Estimated by a model fitted to DFT

Q: What does surrogate HSE06 give for a complex of a Nb_W substitution and a Re_W substitution in 2H-WSe2?
A: The binding energy, neutral complex from neutral partners is 1.45 eV.